Machine-learning estimates, not calculations

Pm-3m BaMoO3(110) with an I-43d Y2C3(110) overlayer by estimated r²SCAN+rVV10 => W_sep 2.43 J/m2
P-4m2 CdZnTe2(100) [zincblende (110)] with a Pm-3m Na3OCl(110) overlayer by estimated r²SCAN+rVV10 => W_sep 0.82 J/m2
Cmcm Sr3Sn2O7(100) with a Fm-3m TiN(100) overlayer by estimated r²SCAN+rVV10 (remark: this method failed a lab check: work of separation) => W_sep 1.06 J/m2
Pm-3m ScRh3(110) with a Pm-3m CoAl(110) overlayer by estimated r²SCAN+rVV10 => W_sep 4.56 J/m2
P-3m1 Ti2O(0001) on I222 Ag2BaSnSe4(001) by estimated r²SCAN+rVV10 (remark: this method failed a lab check: work of separation) => W_sep 2.62 J/m2
Fm-3m K2Se(110) with a Pm-3m TmTl(110) overlayer by estimated r²SCAN+rVV10 (remark: this method failed a lab check: work of separation) => W_sep 0.9 J/m2
P21212 As2SO6(001) with a F-43m ZnTe(110) overlayer by estimated r²SCAN+rVV10 => W_sep 0.23 J/m2
P-421m BaSe3(101) with a P63/mmc Co(0001) overlayer by estimated r²SCAN+rVV10 (remark: this method failed a lab check: work of separation) => W_sep 1.85 J/m2
C2/c SrGa4O7(110) with a C2/m Hf2Te(001) overlayer by estimated r²SCAN+rVV10 (remark: this method failed a lab check: work of separation) => W_sep 1.54 J/m2
Cmcm ScGe(001) on F-43m InSb(110) by estimated r²SCAN+rVV10 (remark: this method failed a lab check: work of separation) => W_sep 1.03 J/m2
Im-3m Cs(111) on P63/mmc BN(0001) by estimated r²SCAN+rVV10 (remark: this method failed a lab check: work of separation) => W_sep 0.23 J/m2
Pt(111) on NbN(110) (rock salt structure) by estimated r²SCAN+rVV10 (remark: this method has passed no lab check, and failed one on pairs that react) => W_sep 4.32 J/m2
Pt(001)–quartz-structured GeO2(0001) interface by estimated r²SCAN+rVV10 (remark: this method failed a lab check: a work of adhesion's change between two substrates) => W_sep 0.44 J/m2
Pnma Bi2S3(100) with a R-3m MoB2(01-12) overlayer by estimated r²SCAN+rVV10 (remark: this method failed a lab check: work of separation) => W_sep 1.24 J/m2
Pm-3m K3AuO(110) with a Pm-3m HoRh(110) overlayer by estimated r²SCAN+rVV10 (remark: this method failed a lab check: work of separation) => W_sep 0.88 J/m2
Sr(001)–SrSnO3(001) interface by estimated r²SCAN+rVV10 (remark: this method failed a lab check: a work of adhesion's change between two substrates) => W_sep 2.4 J/m2